ML-HSE06 gives Hf3Ti8C7SN3 (P3m1) a predicted electronic band gap of 0.00 eV.
ML-r2SCAN+rVV10 with HSE06 band edges gives Fm-3m Rh(100) on R-3m NaLuS2(10-14), fit 2 (remark: this method failed a lab check) a Φ_Bn of 0.98 eV.
ML-r2SCAN+U predicts that Fe₃BiMoO₉ (Pcca) has a hole effective mass of 3.3 mₑ.
ML-r2SCAN+rVV10 with HSE06 band edges gives the TiSe₂–1L HfSe₂ interface (remark: this method failed a lab check) a Φ_Bn of 0.66 eV.